Estimates, from a fitted model

For each compound: ML-estimated elastic modulus [GPa]; ML-estimated Debye temperature [K]; ML-estimated thermal conductivity [W m⁻¹ K⁻¹]; ML-estimated volume per atom V₀ [Å³]
Mo0.94W0.06C: 563 762 80 10.3
Mg2GeS4: 77 375 2.12 20
Al0.94Ga0.06: 84 427 128 16.9
F: 8.9 157 2.33 15.2
SrPdO2: 135 376 4.96 14.3
Zr0.7Ni2Sn2.3: 151 316 18.3 17.5
Ag2Se0.98O0.02 (space group P2_12_12_1): 38.9 162 0.343 19.9
Zr3Co62B14 (space group Im-3m): 241 469 10.9 10.5
Ta3.8Ti4.2O0.02: 87 194 14.0 17.7
Yb3NO7 (space group Fm-3m): 139 359 2.26 12.1
Zr2AlC0.64N0.36: 236 513 20.2 16.7
Sc2ZnGe2 (space group P4/mbm): 155 411 18.7 18.2
La0.57Ce0.43Co2P2: 210 444 4.53 15.3
SrSm2Sc2O7 (space group I4/mmm): 201 493 2.12 13.5
As3Pd3W: 104 221 7.1 16.4
Rb4SiTe5Cl2O18: 66 296 1.51 17.1